# ML estimates for possibly hypothetical materials

[ML-r²SCAN shifted to the HSE06 gap] KScN4H8 (C2/c): n(0) = 1.7
[ML-r²SCAN shifted to the HSE06 gap] HfBiNpO6 (P42nm): n(0) = 2.2
[ML-r²SCAN+U shifted to the HSE06 gap] PO2 (P1): n(0) = 1.7
[ML-r²SCAN+U shifted to the HSE06 gap] BaLiMnCO7P (P21): n(0) = 1.7
[ML-r²SCAN+U shifted to the HSE06 gap] calcium scandium molybdenum oxide CaScMo2O8 (I-4): n(0) = 2.3
[ML-r²SCAN shifted to the HSE06 gap] Ba2Ca2CdO7 (C2/c): n(0) = 1.9
[ML-r²SCAN+rVV10 shifted to the HSE06 gap] NaBaCdBi intermetallic (F-43m): n(0) = 5.2
[ML-r²SCAN+U+rVV10 shifted to the HSE06 gap] CuGe3Br8 (C2/m): n(0) = 2.3